Learned estimates of DFT results for possibly hypothetical materials (not first-principles results).

Compound, Method, Remark, Valence band offset Ev(first layer) − Ev(second layer) [eV]
"interface of KNb₀.₅Ta₀.₅O₃ with Sr₀.₅Ba₀.₅TiO₃, (001) orientation, at the in-plane lattice constant of BaSn₀.₂₅Ti₀.₇₅O₃", an ML model of a dielectric-dependent hybrid + SOC, this method failed a lab check, -0.26